Approximate values from a learned model for possibly hypothetical materials.

ML-r2SCAN+rVV10 run on γ-Sr₂GeSe₄(010)/tetragonal CuGaS₂(110) stack (remark: this method failed a lab check) finished: work of separation per unit area = 0.62 J/m^2
ML-r2SCAN run on NiSi2 on 6H-SiC(0001) finished: specific interfacial energy = 1.57 J/m^2
ML-r2SCAN with HSE06 band edges run on N₄P₂Sn (space group Cmm2, No. 35), nitrogen vacancy (VN) (remark: further charges may be stable) finished: (1+/0) level relative to the valence band maximum = 1.99 eV
ML-r2SCAN run on HfN₆Sn (space group P6₃mc, No. 186) (remark: without LO-TO splitting) finished: maximum zone-center phonon frequency (no LO-TO splitting) = 1935 cm^-1
ML-r2SCAN+rVV10 run on BeCd₄Te₅ (space group Imm2, No. 44), T/K = 300 finished: monoisotopic lattice thermal conductivity = 3.6 W m⁻¹ K⁻¹
ML-HSE06 run on amorphous Se₇₂Ge₁₅As₁₃ (remark: a learned potential made the glass) finished: estimated bandgap without tail states = 2.35 eV
ML-r2SCAN run on BrO₆P₂Pm (space group P4₃2₁2, No. 96) (remark: 4f levels left out) finished: estimated VBM–CBM gap = 5.36 eV
ML-r2SCAN+rVV10 run on amorphous SnO₂-Ta₂O₅ (molar ratio 93:7) (remark: a learned potential made the glass) finished: mass density ρm = 6.76 g/cm3
an ML model of the study of a defect (r2SCAN, against HSE06's band edges) run on magnesium dimolybdate (space group P2₁/c, No. 14), lithium interstitial (Liᵢ) (remark: further charges may be stable) finished: defect formation energy for a midgap Fermi level, minimized over the allowed atomic chemical potentials = -0.01 eV
ML-r2SCAN+rVV10 run on Ge₄RbTa₁₆Te₁₆ (space group P4/m, No. 83) finished: E_form = -0.53 eV/atom
ML-r2SCAN run on Co₃Th₅ (space group I4/mcm, No. 140) (remark: without LO-TO splitting) finished: maximum zone-center phonon frequency (no LO-TO splitting) = 163 cm^-1
ML-r2SCAN run on amorphous Si₀.₉₂La₀.₀₈O₁.₅₂N₀.₂₉ (remark: a learned potential made the glass) finished: E_form = -2.62 eV/atom